Estimates from a network trained on simulations for possibly hypothetical materials (not calculations)

We ran ML-r2SCAN+rVV10 with HSE06 band edges on a Nb₂O₅(100)/ZnSe(110) stack and found that its valence offset (film less substrate) is -2.83 eV.
We ran ML-r2SCAN+rVV10 with HSE06 band edges on a SrZnF₄(101)/GeS(001) stack and found that its valence offset (film less substrate) is -4.24 eV.
When Fm-3m KCl(110) on P63/mmc Sc2O2S(0001) is calculated with ML-r2SCAN+rVV10 with HSE06 band edges, the valence offset (film less substrate) is -2.13 eV.
When a ZrSe₂(0001)/PbSe(100) stack is calculated with ML-r2SCAN+rVV10 with HSE06 band edges, the valence offset (film less substrate) is -0.82 eV.
When a CoAl₂O₄(111)/Cu₂ZnGeS₄(103) stack is calculated with ML-r2SCAN+rVV10 with HSE06 band edges, the valence offset (film less substrate) is -1.23 eV.
When F-43m TmNiSb(110) on C2/c Nb2O5(001) is calculated with ML-r2SCAN+rVV10 with HSE06 band edges (remark: 4f levels left out), the valence offset (film less substrate) is 3.78 eV.
We ran ML-r2SCAN+rVV10 with HSE06 band edges on a BaTiF₆(011̄2)/hexagonal MoTe₂(0001) stack and found that its valence offset (film less substrate) is -5.29 eV.
When a Bi₁₂SiO₂₀(110)/Ca₂Ta₂O₇(110) stack is calculated with ML-r2SCAN+rVV10 with HSE06 band edges, the valence offset (film less substrate) is -0.39 eV.
When an AlInAs₂(100) [zincblende (110)]/CuInSe₂(101) stack, coincidence cell 2 is calculated with ML-r2SCAN+rVV10 with HSE06 band edges, the valence offset (film less substrate) is 0.06 eV.
We ran ML-r2SCAN+rVV10 with HSE06 band edges on R-3m BaTiF6(01-12) on Pbcn MgTe2O5(010) and found that its valence offset (film less substrate) is -4.24 eV.
When R-3 ZnPdF6(01-12) on P42/mnm MgF2(101) is calculated with ML-r2SCAN+rVV10 with HSE06 band edges, the valence offset (film less substrate) is 0.36 eV.
We ran ML-r2SCAN+rVV10 with HSE06 band edges on a Lu₂Ti₂O₇(100)/CaO(100) stack and found that its valence offset (film less substrate) is -0.55 eV.
We ran ML-r2SCAN+rVV10 with HSE06 band edges on a polar orthorhombic ZrO₂(110)/rhombohedral GeTe(112̄0) stack and found that its valence offset (film less substrate) is -3.94 eV.
We ran ML-r2SCAN+rVV10 with HSE06 band edges on a Sc₂S₃(001)/CaP(101̄0) stack and found that its valence offset (film less substrate) is -1.48 eV.
We ran ML-r2SCAN+rVV10 with HSE06 band edges on a RbDyS₂(112̄0)/AlGaAs₂(100) [zincblende (110)] stack (remark: 4f levels left out) and found that its valence offset (film less substrate) is -1.54 eV.
We ran ML-r2SCAN+rVV10 with HSE06 band edges on an AgI(111)A/BaPdS₂(110) stack and found that its valence offset (film less substrate) is -0.22 eV.